{"formula": "Na₅Li₅Be₂Zn₃Te₄Se₆", "sg": "P3m1, no. 156", "xc": "ML-HSE06 hybrid DFT", "high-frequency dielectric constant": 5.3}
{"formula": "Li₃La₃YTi₆N₁₃", "sg": "P2/c, no. 13", "xc": "ML-r2SCAN meta-GGA", "high-frequency dielectric constant": 10}